Learned estimates of DFT results for materials that may not exist (not simulated directly)

Crystal  Symmetry  Theory  Transverse wave speed c_T [km s⁻¹]
Sc4As3Po  Cmmm, No. 65  ML-r2SCAN meta-GGA  3.0
Ca7RhAu4  Cm, No. 8  ML-r2SCAN meta-GGA  1.6